All values below are estimates from a machine-learned model of what the named method would give, not calculations or measurements. Some random noise has been added.

As for a complex of a substitutional Mg atom and Hf at an interstitial site at nearest-neighbour separation in germanium, the pair binding strength (energy by which the neutral pair lies below its separate neutral constituents) with estimated HSE06 comes out at 1.77 eV.
Modelling the first-neighbour pair formed by a single S atom replacing Si and one O atom in place of a host Ge atom in SiGe, ordered as zinc blende (the real alloy is random) with estimated HSE06, one finds that the pair stabilization energy (energy saved by combining two neutral defects into a neutral complex) is 2.08 eV.
The estimated HSE06 value of the defect-defect binding energy for a complex of the Pt interstitial and an extra Zr atom between lattice sites at nearest-neighbour separation in silicon (remark: all defects neutral) is 1.1 eV.
We consider the first-neighbour pair formed by a single Se atom replacing Si and an extra Ru atom between lattice sites in silicon, for which the estimated HSE06 pair binding energy (neutral charge states, negative if unbound) is 0.44 eV.
